Estimated by a model fitted to DFT

Fe(100) deposited on Sb2S3(100) by ML-predicted r²SCAN+rVV10 (remark: this method failed a lab check: work of separation) => separation work 2 J/m²
TaSi2(10-10) deposited on CdF2(110) by ML-predicted r²SCAN+rVV10 (remark: this method failed a lab check: work of separation) => separation work 2.1 J/m²
Zr3Te(101) deposited on YGa2(10-11) by ML-predicted r²SCAN+rVV10 => separation work 2.3 J/m²
WN(10-12) deposited on TaVO5(100) by ML-predicted r²SCAN+rVV10 (remark: this method failed a lab check: work of separation) => separation work 1.3 J/m²
Pm-3m LaPb3(100) on Pnma PdSi(101) by ML-predicted r²SCAN+rVV10 => separation work 2 J/m²
LaBi(100) deposited on CoPt(001) by ML-predicted r²SCAN+rVV10 => separation work 2.5 J/m²
ZrSi2(001) deposited on HfB2(10-11) by ML-predicted r²SCAN+rVV10 => separation work 3.1 J/m²
LaCuO3(10-14) deposited on ZrSe3(001) by ML-predicted r²SCAN+rVV10 (remark: this method failed a lab check: work of separation) => separation work 0.4 J/m²